Machine-learning estimates, not calculations

hexagonal La2O3, Be in place of one La atom paired with substitutional C on the La sublattice | surrogate HSE06 | binding energy (positive if they attract) (between neutral defects): 4.42 eV
zinc-blende GaP, complex of a vacancy on the Ga sublattice and a single Ta atom replacing Ga at nearest-neighbour separation | surrogate HSE06 | energy lowering upon pairing, Ta_Ga(+1) + v_Ga(-2) → Ta_Ga–v_Ga(-1): 1.83 eV
monoclinic ZrO2, Ga substituting for O paired with an O_i interstitial | surrogate HSE06 (remark: shallow levels aren't counted) | -1/-2 level, VBM-referenced: 3.84 eV
wurtzite GaN, F at an interstitial site immediately neighbouring Ga at an interstitial site | ML-predicted HSE06 (remark: shallow levels aren't counted) | (+2/0) level measured from the valence band maximum: 2.57 eV
zinc-blende ZnSe, Mg_Zn-V_Zn complex | estimated HSE06 | binding energy (attraction positive) for Mg_Zn(0) + v_Zn(-1) → Mg_Zn–v_Zn(-1): 0.18 eV
monoclinic Ga2O3, vanadium interstitial neighboring Zn at the Ga position | estimated HSE06 | association energy (neutral defects, isolated defects minus complex): 3.72 eV
zinc-blende GaSb [F-43m], nearest-neighbour configuration of Mg at a site normally held by Ga and the Cl-on-Sb substitution | ML-estimated HSE06 (remark: shallow levels aren't counted) | +1/0 charge-state transition energy above the VBM: 0.57 eV
monoclinic HfO2, In_Hf substitutional defect and Fe at a site normally held by Hf side by side | surrogate HSE06 | binding energy with the Fermi level at the conduction band's bottom: -0.34 eV
molybdenite (MoS2) [P63/mmc], Mg on Mo's site next to interstitial N | ML-HSE06 (remark: shallow levels aren't counted) | ε(+1/0) − E_V: 0.09 eV
Ge-I, 1NN complex of C occupying one Ge site with one N atom in an interstitial position | ML-estimated HSE06 (remark: shallow levels aren't counted) | E(0/-1) − E_VBM: 0.57 eV
α-quartz SiO2, Ag on Si's site next to Ge on Si's site | estimated HSE06 (remark: shallow levels aren't counted) | ε(-1/-2) − E_V: 3.29 eV
Al2O3 [R-3c], Zn substituting Al and migrating via a Al vacancy in the -3 charge state, corundum | ML-r2SCAN | activation energy for migration: 2.44 eV